Estimates for ideal, clean interfaces

## Ru5Si3(110) [Pbam] on LaRu2(100) [Fd-3m]
ML-r²SCAN+rVV10 results
W_sep: 3.88 J m⁻²

## Fm-3m Pd(111) on I4/mmm OsAl2(001)
ML-r²SCAN+rVV10 results
remark: this method failed a lab check: work of separation
W_sep: 4.58 J m⁻²

## Zr5Al3C(0001) [P63/mcm] on SrZn2P2(0001) [P-3m1]
ML-r²SCAN+rVV10 results
remark: this method failed a lab check: work of separation
W_sep: 2.12 J m⁻²

## R-3m PtCoO2(01-12) on Fm-3m ZrO2(110)
ML-r²SCAN+rVV10 results
remark: this method failed a lab check: work of separation
W_sep: 1.49 J m⁻²

## iridium oxide (110) [P42/mnm] on Ti5Al2C3(0001) [R-3m]
ML-r²SCAN+rVV10 results
W_sep: 5.84 J m⁻²

## Nb2B3(010) [Cmcm] on CaTi2O4(021) [Cmcm]
ML-r²SCAN+rVV10 results
W_sep: 3.47 J m⁻²

## P4/mmm Sr2Nb5O9(001) on P63/mmc Ho(10-11)
ML-r²SCAN+rVV10 results
W_sep: 2.41 J m⁻²

## tantalum(111) [Im-3m] on palladium(111) [Fm-3m]
ML-r²SCAN+rVV10 results
W_sep: 4.91 J m⁻²

## niobium tetratelluride (111) [P4/mcc] on SrPd5(0001) [P6/mmm]
ML-r²SCAN+rVV10 results
W_sep: 2.25 J m⁻²

## vanadium(111) [Im-3m] on rubidium hexachlorostannate (111) [Fm-3m]
ML-r²SCAN+rVV10 results
remark: this method failed a lab check: work of separation
W_sep: 2.09 J m⁻²

## scandium diboride (11-20) [P6/mmm] on silicon disulfide (010) [Ibam]
ML-r²SCAN+rVV10 results
remark: this method failed a lab check: work of separation
W_sep: 1.07 J m⁻²

## Cu2SnTe3(010) [Imm2] on LaPd3(100) [Pm-3m]
ML-r²SCAN+rVV10 results
W_sep: 1.95 J m⁻²

## rhodium(110) [Fm-3m] on Ti2GaN(10-10) [P63/mmc]
ML-r²SCAN+rVV10 results
W_sep: 3.07 J m⁻²

## nickel monosilicide (111) (MnP type)–beryllium(0001) interface
ML-r²SCAN+rVV10 results
remark: this method has passed no lab check, and failed one on pairs that react
W_sep: 2.84 J m⁻²

## titanium monosilicide (001) [Pnma] on FeAl6(100) [Cmcm]
ML-r²SCAN+rVV10 results
W_sep: 2.43 J m⁻²

## Ba2ZnSb2(110) [Ibam] on hafnium oxide (100) [P42/nmc]
ML-r²SCAN+rVV10 results
W_sep: 0.66 J m⁻²

## Pnma Na2S5(011) on R-3m KLaO2(10-14)
ML-r²SCAN+rVV10 results
W_sep: 0.46 J m⁻²

## ScPd3(100) [Pm-3m] on AlInP2(100) [P-4m2] [zincblende (110)]
ML-r²SCAN+rVV10 results
remark: this method failed a lab check: work of separation
W_sep: 2.44 J m⁻²

## NbRh3(100) [Pm-3m] on arsenic telluride (001) [C2/m]
ML-r²SCAN+rVV10 results
remark: this method failed a lab check: work of separation
W_sep: 3.24 J m⁻²

## yttrium dihydride (110) [Fm-3m] on strontium metaantimonate (11-20) [P-31m]
ML-r²SCAN+rVV10 results
remark: this method failed a lab check: work of separation
W_sep: 3.03 J m⁻²

## Co2MnGa(110) [Fm-3m] on Ti4O5(100) [I4/m]
ML-r²SCAN+rVV10 results
W_sep: 2.83 J m⁻²

## potassium tantalate (110) [Pm-3m] on lanthanum tantalate (100) [P21/c]
ML-r²SCAN+rVV10 results
W_sep: 1.27 J m⁻²

## titanium(10-10) [P63/mmc] on Li2CeP2(10-11) [P-3m1]
ML-r²SCAN+rVV10 results
remark: this method failed a lab check: work of separation
W_sep: 2.83 J m⁻²

## I4/mmm MoSi2(110) on P63/mmc BaAgP(11-20)
ML-r²SCAN+rVV10 results
remark: this method failed a lab check: work of separation
W_sep: 1.69 J m⁻²

## I41/amd Sn(100) on Pm-3m CuAu3(110)
ML-r²SCAN+rVV10 results
W_sep: 1.89 J m⁻²

## tetrapalladium sulfide (100) [P-421c] on Zr3Te(110) [I-4]
ML-r²SCAN+rVV10 results
W_sep: 5.23 J m⁻²

## P63/mcm Zr5Al3C(0001) on P-421m BaS3(100)
ML-r²SCAN+rVV10 results
remark: this method failed a lab check: work of separation
W_sep: 3.53 J m⁻²

## lanthanum bismuthide (100) [Fm-3m] on gold(111) [Fm-3m]
ML-r²SCAN+rVV10 results
W_sep: 1.55 J m⁻²

## PtCoO2(11-20) [R-3m] on xenon(100) [Fm-3m]
ML-r²SCAN+rVV10 results
remark: this method failed a lab check: work of separation
W_sep: 0.31 J m⁻²

## tungsten monoboride (001) [I41/amd] on lutetium titanate (100) [Fd-3m]
ML-r²SCAN+rVV10 results
remark: this method failed a lab check: work of separation
W_sep: 1.16 J m⁻²

## Fm-3m Ir(111) on P6/mmm AlB2(0001)
ML-r²SCAN+rVV10 results
W_sep: 5.28 J m⁻²

## P4/mmm TiAl(101) on Im-3m Fe(110)
ML-r²SCAN+rVV10 results
W_sep: 4.55 J m⁻²